However they are worded, all statements below give machine-learned estimates of the named method's results, not calculations or measurements. Some random noise has been added.

In the case of a dopant-vacancy complex of composition Be3V in Ge with a single Ni interstitial attached (remark: all defects neutral), the interstitial-to-cluster binding energy from ML-DFT-HSE06 is 1.5 eV.
This section concerns a cluster of three C substituted next to a vacancy in diamond-cubic Ge (Fd-3m) with an interstitial S atom attached, whose interstitial binding energy (relative to the existing neutral cluster and a distant neutral interstitial, positive if bound) in ML-DFT-HSE06 is 4.08 eV.
ML-DFT-r2SCAN predicts the relaxed interfacial work of separation for the Ta(110)/NaCl(001) (rock salt type) stack with an amount of S equivalent to 0.80 ML between the layers (remark: not checked against measurements) to be 0.3 J/m².
ML-DFT-r2SCAN predicts the segregation energy (negative when the best interface site is more stable than a site inside the semiconductor) for interstitial Al located at the Si(111)/PtGe boundary (remark: an idealized interface) to be about -2.0 eV.
For the binding energy (positive if they attract) (between neutral defects) for H on Si's site next to interstitial Ta in diamond cubic Si (Fd-3m), the ML-DFT-HSE06 value is 2.9 eV.
